Predictions of a model fitted to DFT for known or invented materials.

Compound & Space group & Case & Theory & Remark & Result \\
\hline
LiInSeS & Cc, no. 9 & (Li_In + In_Li) defect complex, charge: 0 & ML-r2SCAN+rVV10 & - & formation energy of a close antisite pair 1.13 eV \\
strontium aluminum tantalum oxide glass (Al/(Sr+Al+Ta) = 0.43, Ta/(Sr+Al+Ta) = 0.11) & - & - & ML-DFT (r2SCAN) & a learned potential made the glass & predicted energy gap including band tails 3.92 eV \\
AlSiON glass (39.4 at.% Al, 2.1 at.% Si, 49.2 at.% O and 9.4 at.% N) & - & - & ML-r2SCAN+rVV10 & a learned potential made the glass & mass density 3.12 g/cm³ \\
SrSc2O4 & P-4, no. 81 & - & ML-PBE0 & - & predicted bandgap energy 6.03 eV \\